NdPAl [Pnma] was studied in ML-DFT-r2SCAN, where its elastic anisotropy (universal index) equals 0.39. Within ML-DFT-r2SCAN, Sr2Mn2CuP2O2 [I-4m2] is found to have an elastic anisotropy (universal index) of 0.33. Co₆ZnGa [P6̄m2] was studied in ML-DFT-r2SCAN, where its elastic anisotropy (universal index) equals 1.40. Within ML-DFT-r2SCAN, ZnZrRuO6 [P-31c] is found to have an elastic anisotropy (universal index) of 0.98. Ca2Mg4TaAg [Pm-3m] was studied in ML-DFT-r2SCAN, where its elastic anisotropy (universal index) equals 1.94. Within ML-DFT-r2SCAN, NbMoB₄ [P6/mmm] is found to have an elastic anisotropy (universal index) of 0.279. TiPaN₂ [P4/mmm] was studied in ML-DFT-r2SCAN, where its elastic anisotropy (universal index) equals 0.34. Within ML-DFT-r2SCAN, Mg₆Sc₇AlAgIr₂ [P3̄m1] is found to have an elastic anisotropy (universal index) of 1.39. Within ML-DFT-r2SCAN, Y₃Fe₂Te₄ [Pnma] is found to have an elastic anisotropy (universal index) of 0.247. MgHf₄Se₈ [R3̄m] was studied in ML-r2SCAN+rVV10, where its elastic anisotropy (universal index) equals 1.02. Within ML-DFT-r2SCAN, Tb₂Ti₂O₅S₂ [I4/mmm] is found to have an elastic anisotropy (universal index) of 0.59. Within ML-DFT-r2SCAN, Sr₂InBiO₆ [R3̄] is found to have an elastic anisotropy (universal index) of 0.278. Ni₄SnP [Cmcm] was studied in ML-DFT-r2SCAN, where its elastic anisotropy (universal index) equals 0.34. Within ML-DFT-r2SCAN, MnFeCo₃Si [P3m1] is found to have an elastic anisotropy (universal index) of 0.35. Within ML-DFT-r2SCAN, MgAu4Zn2Sr [R-3m] is found to have an elastic anisotropy (universal index) of 1.95. Within ML-DFT-r2SCAN, Fe₂Co₃In [P3̄m1] is found to have an elastic anisotropy (universal index) of 0.66. Within ML-DFT-r2SCAN, Sr3MoO6 [R-3] is found to have an elastic anisotropy (universal index) of 0.45. Ca₄Dy₃Te₇H [P2/m] was studied in ML-DFT-r2SCAN, where its elastic anisotropy (universal index) equals 0.54. Rh₂Ge₃ [C2/m] was studied in ML-DFT-r2SCAN, where its elastic anisotropy (universal index) equals 1.10. Ge₈H₁₀CdCl₂N₄ [Pc] was studied in ML-r2SCAN+rVV10, where its elastic anisotropy (universal index) equals 1.40. Within ML-r2SCAN+rVV10, SrCoGe [P4/nmm] is found to have an elastic anisotropy (universal index) of 2.28. SmAgTe2 [P-421m] was studied in ML-r2SCAN+rVV10, where its elastic anisotropy (universal index) equals 0.56. Y₂ZrCu [P4/mmm] was studied in ML-DFT-r2SCAN, where its elastic anisotropy (universal index) equals 0.246. SrNi₄Si₃ [P4/mmm] was studied in ML-DFT-r2SCAN, where its elastic anisotropy (universal index) equals 1.60. Sc3MgZn8 [R3m] was studied in ML-DFT-r2SCAN, where its elastic anisotropy (universal index) equals 0.084. Within ML-DFT-r2SCAN, V₂TiO(AsO₄)₂ [Cc] is found to have an elastic anisotropy (universal index) of 0.56. Within ML-r2SCAN+rVV10, NaZnP [P63/mmc] is found to have an elastic anisotropy (universal index) of 1.53. Within ML-DFT-r2SCAN, Sc₂AlGaPd [I4₁22] is found to have an elastic anisotropy (universal index) of 1.81. Within ML-DFT-r2SCAN, InNi2S2 [I4/mmm] is found to have an elastic anisotropy (universal index) of 0.85. CTi₃ [Fd3̄m] was studied in ML-DFT-r2SCAN, where its elastic anisotropy (universal index) equals 0.47. Within ML-DFT-r2SCAN, SrTi₈V₇Ir₁₆ [Cmcm] is found to have an elastic anisotropy (universal index) of 0.270. Ca₈Cu₂Al [C2/m] was studied in ML-DFT-r2SCAN, where its elastic anisotropy (universal index) equals 0.85.